* amorphous Se70As21S9: ML-r2SCAN+D3 (remark: a learned potential made the glass) predicted band gap excluding tail states 1.6 eV
* amorphous Si64Al26Ti10 oxide: ML-HSE06 (remark: a learned potential made the glass) predicted gap with tail states 4.6 eV
* amorphous La2O3/MgO-doped SiO2 (9.9 mol% La2O3 and 9.9 mol% MgO): ML-r²SCAN (remark: a learned potential made the glass) predicted gap with tail states 4.4 eV
* amorphous Si0.86Sr0.14O1.4N0.31: ML-HSE06 (remark: a learned potential made the glass) predicted gap with tail states 4.6 eV
* amorphous Mg50Si33Al17 oxide: ML-r²SCAN (remark: a learned potential made the glass) predicted gap with tail states 4.1 eV
* amorphous Ge39Te32As29: ML-r2SCAN+D3 (remark: a learned potential made the glass) predicted band gap excluding tail states 1.0 eV
* amorphous Se41As36Te13Sb10: ML-HSE06 (remark: a learned potential made the glass) predicted band gap excluding tail states 1.8 eV
* amorphous SiO2-TiO2-Sc2O3 (39.1 mol% TiO2 and 18.3 mol% Sc2O3, balance SiO2): ML-HSE06 (remark: a learned potential made the glass) predicted gap with tail states 4.5 eV